Surrogate-model predictions

magnesium oxide (space group #225), As on the O site complexed with B on the Mg site; ML-predicted HSE06 hybrid DFT; E_bind (neutral pair from neutral constituents, positive = bound): 5.38 eV
wurtzite beryllium oxide (space group #186), Sc on the Be site complexed with the O vacancy; ML-HSE06 hybrid DFT; E_bind ((Sc_Be-V_O)^3- formed from Sc_Be^- + V_O^2-, positive = bound): 4.85 eV
ferroelectric orthorhombic hafnium oxide, O vacancy complexed with interstitial N; ML-HSE06 hybrid DFT; E_bind ((V_O-N_i)^5+ formed from V_O^2+ + N_i^3+, positive = bound): 0.07 eV
zinc-blende SiGe (space group F-43m), Sn on Ge's site next to Sr on Ge's site, an ordered alloy; surrogate HSE06 hybrid DFT; E_bind (neutral pair from neutral constituents, positive = bound): 0.24 eV
beta-gallium oxide, Hf on the Ga site complexed with La on the Ga site; ML-estimated HSE06 hybrid DFT; E_bind (neutral pair from neutral constituents, positive = bound): 0.1 eV
cubic Y2O3 (space group Ia-3), interstitial K next to interstitial vanadium (V, which isn't a vacancy); ML-estimated HSE06 hybrid DFT; E_bind ((K_i-vanadium_i)^0 formed from K_i^+ + vanadium_i^-, positive = bound): 0.6 eV
c-boron nitride, Hf on the B site complexed with P on the B site; estimated HSE06 hybrid DFT; E_bind ((Hf_B-P_B)^3+ formed from Hf_B^+ + P_B^2+, positive = bound): -1.29 eV
zincite (zinc oxide), Sn on the Zn site complexed with interstitial Ni; estimated HSE06 hybrid DFT; E_bind ((Sn_Zn-Ni_i)^+ formed from Sn_Zn^+ + Ni_i^0, positive = bound): 0.21 eV
alpha-quartz SiO2 (space group P3221), Cu on Si's site next to interstitial N; estimated HSE06 hybrid DFT; E_bind (neutral pair from neutral constituents, positive = bound): 4.38 eV
2H-molybdenum disulfide, N on the S site complexed with the S vacancy; ML-HSE06 hybrid DFT; E_bind (neutral pair from neutral constituents, positive = bound): 0.51 eV
monoclinic ZrO2 (space group P21/c), Mn on Zr's site next to interstitial O; ML-HSE06 hybrid DFT; E_bind ((Mn_Zr-O_i)^+ formed from Mn_Zr^+ + O_i^0, positive = bound): 0.44 eV
β-silicon nitride (space group #176), Na on the Si site complexed with interstitial Mn; surrogate HSE06 hybrid DFT; E_bind ((Na_Si-Mn_i)^- formed from Na_Si^2- + Mn_i^+, positive = bound): 3.26 eV
IGZO (space group #10), Be on the Ga site complexed with the In self-interstitial, long-range-ordered alloy; ML-HSE06 hybrid DFT; E_bind (EF at midgap, positive = bound): 3.03 eV
carbon (space group #227), Au-vacancy complex; ML-estimated HSE06 hybrid DFT; E_bind (EF at the VBM, positive = bound): 6.93 eV
bixbyite In2O3 (space group Ia-3), Mg on In's site next to Re on In's site; ML-predicted HSE06 hybrid DFT; E_bind ((Mg_In-Re_In)^3+ formed from Mg_In^- + Re_In^4+, positive = bound): 1.58 eV
diamond-cubic Ge (space group Fd-3m), As on Ge's site next to interstitial Li; ML-predicted HSE06 hybrid DFT; E_bind ((As_Ge-Li_i)^2+ formed from As_Ge^+ + Li_i^+, positive = bound): -0.33 eV
rutile tin dioxide, Sb on the Sn site complexed with interstitial Cl; ML-estimated HSE06 hybrid DFT; E_bind (neutral pair from neutral constituents, positive = bound): -0.4 eV
α-quartz germanium dioxide, B on the Ge site complexed with Ti on the Ge site; ML-HSE06 hybrid DFT; E_bind (EF at midgap, positive = bound): 0.08 eV
corundum (alumina), Sn on the Al site complexed with interstitial Be; estimated HSE06 hybrid DFT; E_bind ((Sn_Al-Be_i)^+ formed from Sn_Al^- + Be_i^2+, positive = bound): 2.21 eV
ZB indium phosphide, Ga on the P site complexed with interstitial Mn; estimated HSE06 hybrid DFT; E_bind ((Ga_P-Mn_i)^0 formed from Ga_P^- + Mn_i^+, positive = bound): 1.32 eV
zincblende cadmium telluride, Ba on the Cd site complexed with the Te vacancy; surrogate HSE06 hybrid DFT; E_bind (neutral pair from neutral constituents, positive = bound): 0.64 eV
hexagonal La2O3 (space group P-3m1), interstitial Cu next to interstitial O; ML-predicted HSE06 hybrid DFT; E_bind ((Cu_i-O_i)^- formed from Cu_i^+ + O_i^2-, positive = bound): 0.68 eV
4H-SiC (space group P63mc), O on C's site next to Sb on Si's site; ML-estimated HSE06 hybrid DFT; E_bind ((O_C-Sb_Si)^2+ formed from O_C^+ + Sb_Si^+, positive = bound): 0.32 eV
zinc-blende ZnS (space group F-43m), Be on Zn's site next to C on S's site; ML-HSE06 hybrid DFT; E_bind ((Be_Zn-C_S)^0 formed from Be_Zn^0 + C_S^0, positive = bound): 0.32 eV